Surrogate-model predictions

[surrogate HSE06] AlN, Se_N–V_Al complex: binding energy Eb ((Se_N-V_Al)[3+] formed from Se_N[+] + V_Al[+] + h⁺, isolated defects minus complex) = 3.78 eV
[ML-HSE06] InGaZnO4 (space group P2/m, No. 10), Cd_Ga–Si_Zn complex, ordered alloy: binding energy Eb ((Cd_Ga-Si_Zn)[2+] formed from Cd_Ga[0] + Si_Zn[2+], isolated defects minus complex) = 0.32 eV
[ML-estimated HSE06] cubic BN, Be_B–In_B complex: binding energy Eb (n-type limit, EF = Ec, isolated defects minus complex) = -0.12 eV
[ML-HSE06] α-Al2O3, S_O–V_O complex: binding energy Eb ((S_O-V_O)[+] formed from S_O[0] + V_O[+], isolated defects minus complex) = 0.64 eV
[ML-HSE06] wurtzite BeO, B_Be–Cl_O complex: binding energy Eb ((B_Be-Cl_O)[2+] formed from B_Be[+] + Cl_O[+], isolated defects minus complex) = -0.37 eV
[ML-HSE06] monoclinic HfO2, K_i–N_i complex: binding energy Eb ((K_i-N_i)[2+] formed from K_i[+] + N_i[+], isolated defects minus complex) = 0.06 eV
[ML-HSE06] Ge, Te_Ge–O_i complex: binding energy Eb (p-type limit, EF = Ev, isolated defects minus complex) = 0.11 eV
[surrogate HSE06] 4H-SiC, Se_Si–O_i complex: binding energy Eb (neutral pair from neutral constituents, isolated defects minus complex) = 1.87 eV
[surrogate HSE06] monoclinic ZrO2 (space group P21/c), Mo on Zr's site next to W on Zr's site: binding energy Eb (neutral pair from neutral constituents, isolated defects minus complex) = 0.13 eV
[ML-estimated HSE06] beta-Ga2O3, Cl_i–Na_i complex: binding energy Eb ((Cl_i-Na_i)[+] formed from Cl_i[0] + Na_i[+], isolated defects minus complex) = 0.27 eV
[ML-HSE06] β-Si3N4 (space group P63/m), Ca on Si's site next to Hf on Si's site: binding energy Eb ((Ca_Si-Hf_Si)[0] formed from Ca_Si[0] + Hf_Si[0], isolated defects minus complex) = 0.58 eV
[estimated HSE06] CdTe, Br_Te–La_Cd complex: binding energy Eb (neutral pair from neutral constituents, isolated defects minus complex) = 0.16 eV
[surrogate HSE06] diamond cubic Si (space group Fd-3m), In on Si's site next to Zn on Si's site: binding energy Eb (EF = Ev + Eg/2, isolated defects minus complex) = 0.84 eV
[ML-predicted HSE06] rhombohedral LaAlO3 (space group R-3c), Be on La's site next to a vacancy of Al: binding energy Eb ((Be_La-V_Al)[2+] formed from Be_La[0] + V_Al[2+], isolated defects minus complex) = 1.1 eV
[estimated HSE06] ordered Hf0.5Zr0.5O2 (space group Pc, No. 7), Ca_Zr–V_Hf complex, ordered alloy: binding energy Eb (EF = Ev + Eg/2, isolated defects minus complex) = -0.85 eV
[estimated HSE06] cubic ZnS, Lu_Zn–Zn_i complex: binding energy Eb ((Lu_Zn-Zn_i)[+] formed from Lu_Zn[+] + Zn_i[0], isolated defects minus complex) = 0.67 eV
[ML-estimated HSE06] rutile SnO2, rhenium dopant on a tin site neighboring a tin monovacancy: binding energy Eb ((Re_Sn-V_Sn)[-] formed from Re_Sn[2+] + V_Sn[3-], isolated defects minus complex) = 4.62 eV
[ML-estimated HSE06] bixbyite In2O3, Ag_In–Be_In complex: binding energy Eb ((Ag_In-Be_In)[2-] formed from Ag_In[-] + Be_In[-], isolated defects minus complex) = 0.23 eV
[ML-estimated HSE06] ceria (CeO2), pair made of an arsenic dopant on a cerium site and a germanium dopant on a cerium site: binding energy Eb (neutral pair from neutral constituents, isolated defects minus complex) = 0.46 eV
[ML-HSE06] 2H-MoS2 (space group P6_3/mmc, No. 194), Y_Mo–N_i complex: binding energy Eb (neutral pair from neutral constituents, isolated defects minus complex) = 1.64 eV
[ML-HSE06] cubic diamond (C), V_C–Cr_i complex: binding energy Eb (neutral pair from neutral constituents, isolated defects minus complex) = 9.45 eV
[estimated HSE06] MgO, B_Mg–C_O complex: binding energy Eb ((B_Mg-C_O)[-] formed from B_Mg[+] + C_O[2-], isolated defects minus complex) = 3.53 eV
[ML-HSE06] low quartz (SiO2), Be_i–C_i complex: binding energy Eb (n-type limit, EF = Ec, isolated defects minus complex) = 1.66 eV
[ML-estimated HSE06] anatase TiO2, Mo_Ti–Si_Ti complex: binding energy Eb ((Mo_Ti-Si_Ti)[3+] formed from Mo_Ti[2+] + Si_Ti[+], isolated defects minus complex) = 0.01 eV